Estimates, from a fitted model

Table. ML-estimated Poisson's ratio σ.
MnB₃W₃, 0.23
AuI₃ (gold iodide) [P6₃/m, No. 176], 0.28